non-crystalline In0.44Te0.41Zr0.15O1.78; ML-r2SCAN meta-GGA (remark: a learned potential made the glass); total dielectric constant (electronic + ionic) 17
non-crystalline Ti0.72Ba0.18Nb0.1O1.87; ML-r2SCAN meta-GGA (remark: a learned potential made the glass); total dielectric constant (electronic + ionic) 25
non-crystalline Zn0.48Al0.46In0.06O1.26; ML-r2SCAN meta-GGA (remark: a learned potential made the glass); total dielectric constant (electronic + ionic) 11
amorphous La₀.₃₅Hf₀.₃₄Al₀.₂₁Ta₀.₁Ox; ML-r2SCAN meta-GGA (remark: a learned potential made the glass); total dielectric constant (electronic + ionic) 19
non-crystalline boron silicon aluminum oxynitride (B0.38Si0.35Al0.27O0.873N0.535); ML-r2SCAN meta-GGA (remark: a learned potential made the glass); total dielectric constant (electronic + ionic) 6.0
non-crystalline Y0.96Nb0.04Ox; ML-r2SCAN meta-GGA (remark: a learned potential made the glass); total dielectric constant (electronic + ionic) 19
non-crystalline Ge0.52S0.32Se0.16; ML-r2SCAN meta-GGA (remark: a learned potential made the glass); total dielectric constant (electronic + ionic) 19
non-crystalline Se0.71S0.25Ge0.04; ML-r2SCAN meta-GGA (remark: a learned potential made the glass); total dielectric constant (electronic + ionic) 6.9
amorphous Zn60Ge40 oxide; ML-r2SCAN meta-GGA (remark: a learned potential made the glass); total dielectric constant (electronic + ionic) 11
non-crystalline TiHfOx (Ti:Hf = 74:26); ML-r2SCAN meta-GGA (remark: a learned potential made the glass); total dielectric constant (electronic + ionic) 27
non-crystalline Se0.41Ge0.32Si0.17Te0.1; ML-r2SCAN meta-GGA (remark: a learned potential made the glass); total dielectric constant (electronic + ionic) 14
amorphous Hf62Lu38 oxynitride with 45% N; ML-r2SCAN meta-GGA (remark: a learned potential made the glass); total dielectric constant (electronic + ionic) 22
amorphous Zr53Si37Ti10 oxide; ML-r2SCAN meta-GGA (remark: a learned potential made the glass); total dielectric constant (electronic + ionic) 14
non-crystalline TiTeOx (Ti:Te = 82:18); ML-r2SCAN meta-GGA (remark: a learned potential made the glass); total dielectric constant (electronic + ionic) 29
non-crystalline yttrium zirconium oxynitride (Y0.93Zr0.07O0.614N0.614); ML-r2SCAN meta-GGA (remark: a learned potential made the glass); total dielectric constant (electronic + ionic) 21
non-crystalline Nb0.51La0.45Sc0.04O2.01; ML-r2SCAN meta-GGA (remark: a learned potential made the glass); total dielectric constant (electronic + ionic) 23